ML-DD-r2SCANH with spin-orbit coupling gives Os2GaMg3 (I212121) an excess of the least direct gap over the band gap by DD-r2SCANH of 0.151 eV.
ML-DD-r2SCANH gives PtScLiO4 (Pmc21, no. 26) an excess of the least direct gap over the band gap by DD-r2SCANH of 0.040 eV.
ML-DD-r2SCANH with spin-orbit coupling gives GaHg2InSe2S2 (Cm, no. 8) an excess of the least direct gap over the band gap by DD-r2SCANH of 0.075 eV.
ML-DD-r2SCANH with spin-orbit coupling predicts that Cu2CdSnS4 (Pmn21) has an excess of the least direct gap over the band gap by DD-r2SCANH of 0.000 eV.
ML-DD-r2SCANH with spin-orbit coupling gives CrAl6Sr4O16 (I-43m, no. 217) an excess of the least direct gap over the band gap by DD-r2SCANH of 0.000 eV.
ML-DD-r2SCANH with spin-orbit coupling gives Hf18Rb2GeTeO48 (R3, no. 146) an excess of the least direct gap over the band gap by DD-r2SCANH of 0.037 eV.
ML-DD-r2SCANH with spin-orbit coupling predicts that YAs3O9 (C2221, no. 20) has an excess of the least direct gap over the band gap by DD-r2SCANH of 0.005 eV.
ML-DD-r2SCANH with spin-orbit coupling predicts that Cd2Na2Si5Se7S6 (Pmm2, no. 25) has an excess of the least direct gap over the band gap by DD-r2SCANH of 0.018 eV.
ML-DD-r2SCANH with spin-orbit coupling gives Sn3Sr2O8 (C2/m, no. 12) an excess of the least direct gap over the band gap by DD-r2SCANH of 0.325 eV.
ML-DD-r2SCANH with spin-orbit coupling gives AlBiSr2O5 (P21, no. 4) an excess of the least direct gap over the band gap by DD-r2SCANH of 0.125 eV.
ML-DD-r2SCANH with spin-orbit coupling predicts that YLaTe3 (P21/c, no. 14) has an excess of the least direct gap over the band gap by DD-r2SCANH of 0.075 eV.
ML-DD-r2SCANH predicts that TiScNaO4 (Pmc21, no. 26) has an excess of the least direct gap over the band gap by DD-r2SCANH of 0.015 eV.